{"compound": "intermetallic ScY2Cu3", "space_group": "P4/mmm, #123", "method": "ML-DFT (r2SCAN)", "minimum unscreened ħω_p over polarizations [eV]": 4.2}
{"compound": "intermetallic Co3ZnGa3", "space_group": "Pnma, #62", "method": "ML-DFT (r2SCAN)", "minimum unscreened ħω_p over polarizations [eV]": 2.3}
{"compound": "zirconium tin carbide Zr2SnC", "space_group": "P63/mmc, #194", "method": "ML-DFT (r2SCAN)", "minimum unscreened ħω_p over polarizations [eV]": 3.7}
{"compound": "scandium rhodium arsenide ScRhAs", "space_group": "Pmm2, #25", "method": "ML-DFT (r2SCAN)", "minimum unscreened ħω_p over polarizations [eV]": 2.0}
{"compound": "Sc2CrRu3", "space_group": "P4/mmm", "method": "ML-DFT (r2SCAN)", "minimum unscreened ħω_p over polarizations [eV]": 3.4}
{"compound": "yttrium lanthanum ruthenium phosphide YLa2Ru6P6", "space_group": "Immm, #71", "method": "ML-DFT (r2SCAN)", "minimum unscreened ħω_p over polarizations [eV]": 2.7}
{"compound": "C2FeSi2SnZr5", "space_group": "Cmm2, #35", "method": "ML-DFT (r2SCAN)", "minimum unscreened ħω_p over polarizations [eV]": 1.6}
{"compound": "tungsten arsenide W2As3", "space_group": "P63/mmc, #194", "method": "ML-r2SCAN+rVV10", "minimum unscreened ħω_p over polarizations [eV]": 2.2}
{"compound": "intermetallic NbPt6Fe5", "space_group": "Cmmm, #65", "method": "ML-DFT (r2SCAN)", "minimum unscreened ħω_p over polarizations [eV]": 4.2}
{"compound": "niobium cobalt arsenide NbCo2As2", "space_group": "I4/mmm, #139", "method": "ML-DFT (r2SCAN)", "minimum unscreened ħω_p over polarizations [eV]": 2.9}
{"compound": "radium rhodium carbide RaRh4C8", "space_group": "R-3m, #166", "method": "ML-DFT (r2SCAN)", "minimum unscreened ħω_p over polarizations [eV]": 1.1}
{"compound": "Ce4NO3Zr8", "space_group": "R-3m, #166", "method": "ML-DFT (r2SCAN)", "minimum unscreened ħω_p over polarizations [eV]": 1.9}
{"compound": "PrPd3S4", "space_group": "Pm-3n", "method": "ML-DFT (r2SCAN)", "minimum unscreened ħω_p over polarizations [eV]": 1.9}
{"compound": "intermetallic VRu4Nb4", "space_group": "I41/acd, #142", "method": "ML-DFT (r2SCAN)", "minimum unscreened ħω_p over polarizations [eV]": 2.8}
{"compound": "AsSr2Te6", "space_group": "C2/m, #12", "method": "ML-DFT (r2SCAN)", "minimum unscreened ħω_p over polarizations [eV]": 1.2}
{"compound": "intermetallic Mg4FeSn3", "space_group": "P4/mmm, #123", "method": "ML-DFT (r2SCAN)", "minimum unscreened ħω_p over polarizations [eV]": 5.0}